Predictions of a model fitted to DFT for known or invented materials (not simulated directly).

Ga₀.₁₂₅In₀.₈₇₅As/Mg₀.₆₈₇₅Zn₀.₃₁₂₅Se interface, pseudomorphic on Al₀.₀₆₂₅Ga₀.₉₃₇₅As(001) by ML-HSE06+SOC (remark: this method failed a lab check) -> barrier height for electrons going from In₀.₈₇₅Ga₀.₁₂₅As to Zn₀.₃₁₂₅Mg₀.₆₈₇₅Se 0.9 eV
amorphous (TeO₂)₀.₅₉₂(Al₂O₃)₀.₂₈₂(P₂O₅)₀.₀₆₃(Na₂O)₀.₀₆₃ by ML-r2SCAN+rVV10 (remark: a learned potential made the glass) -> Young modulus 60 GPa
Y2TaO4(PO4) (I-4m2), Nb on P's site by ML-r2SCAN with HSE06 band edges (remark: further charges may be stable) -> (-1/0) charge transition level above the VBM 5.7 eV
SnTe (Pnma), Sn migration by the vacancy mechanism, charge: 2, path: the easiest by ML-r2SCAN+rVV10 on a learned potential's paths -> Em 0.8 eV
In₀.₅Al₀.₁₂₅Ga₀.₃₇₅Sb/Al₀.₄₃₇₅Ga₀.₅₆₂₅As₀.₀₆₂₅Sb₀.₉₃₇₅ interface, pseudomorphic on In₀.₂₅Al₀.₇₅Sb(001) by ML-HSE06+SOC (remark: this method failed a lab check) -> barrier height for holes going from In₀.₅Al₀.₁₂₅Ga₀.₃₇₅Sb to Al₀.₄₃₇₅Ga₀.₅₆₂₅As₀.₀₆₂₅Sb₀.₉₃₇₅ 0.1 eV
β-AlGaO₃/β-Ga₀.₅Al₁.₅O₃ interface, pseudomorphic on β-Al₀.₅Ga₁.₅O₃(001) by an ML model of a dielectric-dependent hybrid+SOC (remark: this method failed a lab check) -> barrier height for holes going from β-AlGaO₃ to β-Al₁.₅Ga₀.₅O₃ 0.2 eV
GaSrCaO₄ (P-3, trigonal) by ML-r2SCAN+U -> E_f -2.6 eV/atom
VNi₃(101)/RbHoS₂(0001) by ML-r2SCAN+rVV10 (remark: this method failed a lab check) -> ideal work of separation 0.4 J m⁻²
Hg₈Ag₃CuGa₃MgS₁₆ (P-1, triclinic) by ML-DFT (r2SCAN) -> ε∞ 8
amorphous Ti42Co30La19Hf9 oxide by ML-r2SCAN+rVV10 (remark: a learned potential made the glass) -> Young modulus 109 GPa
FeBi₁₇Y₆O₃₆ (P1, triclinic) by ML-DFT (r2SCAN) -> bulk modulus B 53 GPa
CoY₂B₁₀ (Pbam, orthorhombic), point defect V_{Y}⁰, under yttrium-rich conditions by ML-DFT (r2SCAN) -> formation enthalpy 4.5 eV
Rb2IrBr4F2 (C2/m) by ML-r2SCAN+rVV10 -> E_f -1.5 eV/atom
Al2In3Sb5 (P-1), Si on In's site, in the growth that favours it most by ML-r2SCAN+rVV10 with HSE06 band edges (remark: further charges may be stable) -> E_form (EF at midgap) 0.7 eV
NaRbTe (P4/nmm, tetragonal), point defect Na_{Rb}, under the most favorable growth conditions for the defect by ML-r2SCAN+rVV10 with HSE06 band edges (remark: further charges may be stable) -> E_form (EF at midgap) 0.3 eV
Mg₂TlKF₆ (P4/mmm, tetragonal) by ML-DFT (r2SCAN) -> predicted energy band gap 5.2 eV
FeBiS₃ (R-3c, rhombohedral) by ML-r2SCAN+U -> me* 2.3 m_e
Ca₄GeS₅ (I4, tetragonal) by ML-r2SCAN+rVV10 -> E_f -2.0 eV/atom
CrAu₂PtO₆ (P4₁, tetragonal) by ML-r2SCAN+U -> E_f -0.9 eV/atom
He₃CuCl (P-1, triclinic) by ML-r2SCAN+rVV10 -> shear modulus 9 GPa
CuZn(110)–SnO monolayer interface by ML-r2SCAN+rVV10 -> unrelaxed interfacial cleavage energy 0.9 J m⁻²
AlTa₃C₂ MAX phase by ML-r2SCAN, quasi-harmonic to first order -> αV/3 at 300 K (r2SCAN) 6 ppm/°C
elpasolite YKCs₂F₆ by ML-DFT (r2SCAN) -> predicted energy band gap 7.5 eV
TiO₂(101) [I4₁/amd] on top of La₂Si₂O₇(011), coincidence cell 2 by ML-r2SCAN+rVV10 with HSE06 band edges -> barrier height for holes going from TiO₂ to La₂Si₂O₇ -0.9 eV
Nb₂Cs₅S₄Cl₉ (Immm, orthorhombic), point defect C_{Cl} by ML-r2SCAN+rVV10 with HSE06 band edges (remark: further charges may be stable) -> (-1/0) charge transition level above the VBM 1.4 eV
AlP₀.₀₆₂₅As₀.₉₃₇₅/In₀.₀₆₂₅Al₀.₅Ga₀.₄₃₇₅As₀.₈₁₂₅P₀.₁₈₇₅ interface, pseudomorphic on GaAs(110) by ML-HSE06+SOC (remark: this method failed a lab check) -> barrier height for electrons going from AlAs₀.₉₃₇₅P₀.₀₆₂₅ to In₀.₀₆₂₅Al₀.₅Ga₀.₄₃₇₅As₀.₈₁₂₅P₀.₁₈₇₅ 0.2 eV
Ga₆PtY₂ (610) (Pmma, orthorhombic) by ML-RPBE -> DFT-RPBE adsorption energy E_ads of N -0.4 eV
InCa₄N (Cmcm, orthorhombic) by ML-r2SCAN+rVV10 -> free-carrier plasma frequency 2.1 eV
Cr₆TaZrP₇ (P2₁, monoclinic) by ML-DFT (r2SCAN) -> shear modulus 95 GPa
Al₃CuO₅ (P2₁/m, monoclinic), T = 300 K by ML-DFT (r2SCAN) -> isotopically pure κph 21 W m⁻¹ K⁻¹
amorphous Si14Sb12Se74 by ML-r2SCAN+D3 (remark: a learned potential made the glass) -> predicted bandgap without tail states 1.6 eV
ScCeBa₃S₆ (0001) (R-3c, rhombohedral), from the bulk band edges by ML-r2SCAN+rVV10 -> valence band maximum below the vacuum level 3.2 eV